Estimates, from a fitted model

For each compound: ML-estimated hardness [GPa]; ML-estimated bulk modulus [GPa]; ML-estimated formation enthalpy [eV/atom]
CNNd₃: 4.85 91 -0.86
SmMoB₄: 21.9 214 -0.64
AlCu₂BiS₄: 2.46 62 -0.66
Ni₂.₈₈Ru₀.₁₂B: 10.6 237 -0.24
Ba₃TbTaSb₆O₁₆: 3.56 51 -2.35
K₀.₉Cs₀.₁B₅.₆₇: 22.5 126 -0.15
YW₂: 7.4 171 0.04
NiGa2: 4.44 117 -0.34
Fe2.01Mn0.0255Cr0.0045Mo2.98O8 (P63mc): 6.2 142 -1.86
FeMn3: 4.90 118 -0.05
NaCuS: 1.24 47.5 -0.81
Hf₀.₈₁Pt₀.₁₉: 5.4 137 -0.52
YbAs₆: 3.08 53 -0.38
VCr₆Si₆: 11.1 169 -0.33
GdNiSe: 3.59 79 -1.19
Tb₅O₇: 7.8 145 -3.87
Ga₂CO₄F₂: 6.3 88 -2.23
BaLaAgSe₃: 1.77 45.3 -1.80
Ta₁.₇₂Mn₁.₂₈: 11.0 207 -0.13
lithium hexaboride: 27.8 155 -0.25
Fe₀.₉₂Cr₀.₀₈: 3.46 147 0.02
Pt₀.₈₅Ir₀.₁₅Al₀.₈₅Sb₀.₁₂Bi₀.₀₃₅: 8.0 187 -0.84
CaGa₆: 3.61 58 -0.27
BaGeZnS₄: 2.58 36.3 -1.28
YAlH₆: 5.4 59 -0.29
MgNiAg₂: 2.20 101 -0.08
Pd₀.₁₂Rh₀.₈₈: 1.15 254 0.00
GaLa: 2.75 54 -0.66
Ga₂₁P₂₅: 8.9 86 -0.50
Gd₃Fe₄: 3.46 69 -0.10
Sc₂ZrNiRh₂Al₃: 7.9 132 -0.84
MnGaCo: 4.88 127 -0.27